Surrogate-model predictions

| Crystal | Space group | Case | Theory | Result |
|---|---|---|---|---|
| wurtzite GaN | P63mc | Hf on Ga's site next to Hf on Ga's site | ML-estimated HSE06 hybrid DFT | Eb for neutral defects (positive = bound) -0.17 eV |
| monoclinic HfO2 | - | interstitial beryllium paired with interstitial nitrogen (Be_i–N_i) | estimated HSE06 hybrid DFT | Eb for (Be_i-N_i)^+3 from Be_i^+2 + N_i^+1 (positive = bound) -0.05 eV |
| monoclinic ZrO2 | - | tantalum on the zirconium site paired with interstitial iron (Ta_Zr–Fe_i) | surrogate HSE06 hybrid DFT | Eb for (Ta_Zr-Fe_i)^+1 from Ta_Zr^+1 + Fe_i^0 (positive = bound) 0.17 eV |
| 3C-SiC | F-43m | interstitial Cl next to interstitial F | ML-HSE06 hybrid DFT | Eb for p-type limit, EF = Ev (positive = bound) 0.59 eV |
| low quartz (SiO2) | - | silver on the silicon site paired with an oxygen interstitial (Ag_Si–O_i) | ML-predicted HSE06 hybrid DFT | Eb for n-type limit, EF = Ec (positive = bound) -2.51 eV |
| alpha-Al2O3 | R-3c, rhombohedral | silicon on the aluminum site paired with interstitial cobalt (Si_Al–Co_i) | surrogate HSE06 hybrid DFT | Eb for (Si_Al-Co_i)^+2 from Si_Al^+1 + Co_i^+1 (positive = bound) -0.26 eV |